About these data: all values are estimated by a machine-learned model of the named method and are neither calculated nor measured. Some random noise has been added.

Modelling a Na interstitial next to a Nb interstitial in α-quartz GeO2 with surrogate DFT-HSE06, one finds that the complex binding energy (neutral defects, positive = bound) is about 1.4 eV.
Within surrogate r²SCAN+rVV10, the film-substrate work of separation (including relaxation, with the impurity remaining on the surface where it is more stable) for Zn(0001) on W-terminated tungsten carbide-type WC(0001) with 1/3 ML of Mg where the two meet (remark: this method has passed no lab check, and failed one on pairs that react) comes to 2.8 J/m².
Within the surrogate DFT-HSE06 approximation, the binding energy (energy cost of separating the pair) for neutral pair from neutral constituents for a Cl–H defect pair (Cl_{i}–H_{i}) in diamond cubic silicon (Fd-3m) takes the value about 0.9 eV.
Note on S at an interstitial site where Mo (bcc) meets SiGe(100) (remark: an idealized interface): energy of segregation (dopant at the optimal interface site minus dopant in the semiconductor) with surrogate DFT-r2SCAN is about -3.0 eV.
Within surrogate DFT-r2SCAN, the solute segregation energy (energy with the dopant at its preferred interface site less that with it in the semiconductor) for substitutional Te at the buried interface of Hf₃Si₂-covered Ge(111) (remark: an idealized interface) comes to about -2.93 eV.
Note on S on a host lattice site at the junction of amorphous AlO₁.₂₉N₀.₁₄ and Si(100) (remark: an idealized interface; a learned potential made the glass): segregation energy (final minus initial energy as the dopant leaves the semiconductor interior for the best interface site) with surrogate DFT-r2SCAN is -0.1 eV.
The value we adopt for the surrogate DFT-HSE06 pair binding energy (neutral pair from neutral constituents, isolated defects minus complex) of a pair made of a Ta interstitial and a Cl interstitial (Ta_i–Cl_i) in Si is 0.5 eV.
